Properties predicted by machine learning.

Crystal	Theory	Remark	Result
a-Se-Te-Si-Ge (24 at.% Te, 10 at.% Si and 8 at.% Ge, balance Se)	ML-r2SCAN+D3	a learned potential made the glass	estimated band gap (tail states excluded) 1.5 eV
amorphous aluminum lanthanum tantalum silicon oxide (La/(Al+La+Ta+Si) = 0.31, Ta/(Al+La+Ta+Si) = 0.17, Si/(Al+La+Ta+Si) = 0.08)	ML-HSE06	a learned potential made the glass	estimated band gap including tail states 5.4 eV
amorphous Ge20S5Te75	ML-HSE06	a learned potential made the glass	estimated band gap (tail states excluded) 1.3 eV
amorphous Si64Ce30Ti6 oxynitride with 20% N	ML-HSE06	a learned potential made the glass	estimated band gap including tail states 3.5 eV
a-YSiLaON (23.5 at.% Y, 11.4 at.% Si, 4.3 at.% La, 53.5 at.% O and 7.3 at.% N)	ML-r2SCAN	a learned potential made the glass	estimated band gap including tail states 3.6 eV
amorphous S48Mg37La9Al6 oxide	ML-r2SCAN	a learned potential made the glass	estimated band gap including tail states 4.2 eV
a-S-Ge-As (22 at.% Ge and 10 at.% As, balance S)	ML-HSE06	a learned potential made the glass	estimated band gap (tail states excluded) 3.1 eV
amorphous silicon magnesium lanthanum oxide (Mg/(Si+Mg+La) = 0.27, La/(Si+Mg+La) = 0.16)	ML-r2SCAN	a learned potential made the glass	estimated band gap including tail states 4.4 eV
amorphous S54Sr30Mg16 oxynitride with 38% N	ML-HSE06	a learned potential made the glass	estimated band gap including tail states 4.1 eV
a-GeMgON (26.4 at.% Ge, 11.9 at.% Mg, 55.5 at.% O and 6.2 at.% N)	ML-r2SCAN	a learned potential made the glass	estimated band gap including tail states 3.0 eV
amorphous As34Ga10Te34Se22	ML-HSE06	a learned potential made the glass	estimated band gap (tail states excluded) 1.6 eV
amorphous silicon lanthanum tantalum oxide (Si$_{0.81}$La$_{0.15}$Ta$_{0.04}$O$_{1.945}$)	ML-HSE06	a learned potential made the glass	estimated band gap including tail states 5.8 eV